# Learned estimates of DFT results for possibly hypothetical materials (not simulated directly)

amorphous Al20.2Si9.9Hf6.6O63.3 | ML-r2SCAN+rVV10 (remark: a learned potential made the glass) | density (d) 4.22 g/cc
Pb2SnF8 (C2/m) | ML-r2SCAN | m_h* 2.56 m0
MoW8Nb2 (C2/m) | ML-r2SCAN | plasma frequency 6.46 eV
CuAsF7 (Imma), Cu vacancy migration, ion charge: 2, path: the easiest | ML-HSE06 on a learned potential's paths | activation energy for migration 1.37 eV
tin monosulfide (SnS) (Pnma), In(Sn) defect | ML-r2SCAN+rVV10 with HSE06 band edges (remark: further charges may be stable) | (1+/0) donor level above the valence band 0.23 eV
monolayer phosphorene on As(01-12) | ML-r2SCAN+rVV10 with HSE06 band edges (remark: this method failed a lab check) | n-type Schottky barrier 0.61 eV
SbAl3 (P4/mmm) | ML-r2SCAN+rVV10 | plasma frequency 9.11 eV
Sc2SiSe (P-6m2) | ML-r2SCAN+rVV10 | predicted energy band gap 0.00 eV
TiO2 (110) (P4_2/mnm) on a BaO2 (001) (I4/mmm) substrate | ML-r2SCAN+rVV10 with HSE06 band edges | valence band discontinuity ΔE_v (positive if higher in TiO2) -1.95 eV
Ta10SiSn4Ge (P2_12_12_1) | ML-r2SCAN | plasma frequency 2.42 eV
Sc2SiIn (P6_3/mmc) | ML-r2SCAN | incompressibility 75 GPa
Nb35WN19 (I4/mmm), neutral V(N) defect, N-rich chemical potentials | ML-r2SCAN | formation energy 1.93 eV
Ta3NaO8 (C2/c), (110)-oriented surface | an ML model of the study of adsorption in HSE06 (starting from r2SCAN's structures) | N2 adsorption energy (HSE06) 2.50 eV
AuSn/InGaAs2 (110) interface | ML-r2SCAN | energy per unit interface area 0.57 J m-2
Th2GdCl12 (P1) | ML-r2SCAN+rVV10 | incompressibility 16.5 GPa
Ag (111) on a β-YF3-type YF3 (001) substrate | ML-r2SCAN+rVV10 with HSE06 band edges | n-type Schottky barrier 4.49 eV
amorphous (Hf0.56Ti0.24Zr0.2)O2 | ML-r2SCAN with HSE06's shift (remark: a learned potential made the glass; this method failed a lab check) | predicted optical band gap (Tauc) 4.35 eV
NiMo on amorphous HfO2 | ML-r2SCAN (remark: a learned potential made the glass) | ideal work of separation with unrelaxed surfaces 2.37 J m-2
TaOsCaO6 (P312) | ML-r2SCAN (remark: without LO-TO splitting) | highest phonon wavenumber at q = 0 (without LO–TO splitting) 766 cm^-1
amorphous Si23.9B7.4Al3.9O64.8 | ML-r2SCAN (remark: a learned potential made the glass) | static dielectric constant 3.91
Ir2Co3ZnBa6S16 (Cm) | ML-r2SCAN (remark: without LO-TO splitting) | highest phonon wavenumber at q = 0 (without LO–TO splitting) 425 cm^-1
Rb6Zn2Ag3As7 (Cmcm) | ML-PBEsol | heat of formation -0.35 eV atom⁻¹
ZnSr4 (I4/mmm) | ML-r2SCAN+rVV10 | incompressibility 15.7 GPa
Hf3V5 (P-6m2) | ML-r2SCAN+rVV10 | rigidity modulus 46.9 GPa